Crystal	Space group	Method	Remark	Result
orthorhombic Mg2N8Zr5	F222, #22	ML-r2SCAN, quasi-harmonic to first order	-	r²SCAN orientation-averaged coefficient of linear thermal expansion at room temperature 7.9 ×10⁻⁶ K⁻¹
amorphous YGe (atomic ratio Y:Ge = 36:64)	-	ML-r²SCAN	a learned potential made the glass; the modulus is about 15% above a fully relaxed glass's	modulus of elasticity in tension 69 GPa
amorphous Si–Mg–Al–O (21.3 at.% Si, 11.4 at.% Mg, 5.3 at.% Al and 62 at.% O)	-	ML-HSE	a learned potential made the glass	predicted electronic gap counting tail states 5.49 eV
cubic La2O7Tc2 (110) surface	Fd-3m, #227	ML-r²SCAN	-	ionisation energy 3.65 eV